Surrogate-model predictions

LaRh(010) [Cmcm] deposited on Ta2Ni(110) [I4/mcm] | ML-r²SCAN+rVV10 | ideal work of separation (W_sep) 3.18 J/m^2
PtGe(101) [Pnma] deposited on LaSeF(10-12) [P6_3/mmc] | ML-r²SCAN+rVV10 (remark: this method failed a lab check: work of separation) | ideal work of separation (W_sep) 1.16 J/m^2
NiAl(110) on an YAlO3(100) substrate | ML-r²SCAN+rVV10 (remark: this method failed a lab check: a work of adhesion's change between two substrates) | separation work 1.41 J/m^2
Sc2C(0001) [P-3m1] deposited on CoAl(110) [Pm-3m] | ML-r²SCAN+rVV10 | ideal work of separation (W_sep) 3.65 J/m^2
P63/mmc Pt2Si3(0001) on Fm-3m K2PdCl6(111) | ML-r²SCAN+rVV10 (remark: this method failed a lab check: work of separation) | ideal work of separation (W_sep) 1.21 J/m^2
Ho(0001) [P6_3/mmc] deposited on Rb2TeCl6(111) [Fm-3m] | ML-r²SCAN+rVV10 (remark: this method failed a lab check: work of separation) | ideal work of separation (W_sep) 1.9 J/m^2
Hf(0001) on a TiO2-terminated BaTiO3(001) substrate | ML-r²SCAN+rVV10 (remark: this method failed a lab check: a work of adhesion's change between two substrates) | separation work 3.3 J/m^2
TbHg(100) [Pm-3m] deposited on Li3P(0001) [P6_3/mmc] | ML-r²SCAN+rVV10 (remark: this method failed a lab check: work of separation) | ideal work of separation (W_sep) 1.31 J/m^2
Hf(0001) on WB(112) (α-MoB structure) | ML-r²SCAN+rVV10 (remark: this method has passed no lab check, and failed one on pairs that react) | separation work 4.76 J/m^2
Re(0001) on a Pd-terminated PdCoO2(0001) substrate | ML-r²SCAN+rVV10 (remark: this method has passed no lab check, and failed one on pairs that react) | separation work 5.58 J/m^2
Li(111) [Im-3m] deposited on Mg4Nb2O9(0001) [P-3c1] | ML-r²SCAN+rVV10 (remark: this method failed a lab check: work of separation) | ideal work of separation (W_sep) 1.5 J/m^2
P4/mmm PdHg(101) on Im-3m Mo(100) | ML-r²SCAN+rVV10 | ideal work of separation (W_sep) 3.23 J/m^2
Mo(110) [Im-3m] deposited on La2BiO2(103) [I4/mmm] | ML-r²SCAN+rVV10 | ideal work of separation (W_sep) 1.99 J/m^2
Ga2O3(0001) [R-3c] deposited on PbF2(111) [Fm-3m] | ML-r²SCAN+rVV10 | ideal work of separation (W_sep) 1.32 J/m^2
Rh(111) on a MgSiN2(100) substrate | ML-r²SCAN+rVV10 (remark: this method failed its lab check) | separation work 2.61 J/m^2
Pt3Sn(111) on SrF2(110) (fluorite structure) | ML-r²SCAN+rVV10 (remark: this method failed a lab check: a work of adhesion's change between two substrates) | separation work 0.51 J/m^2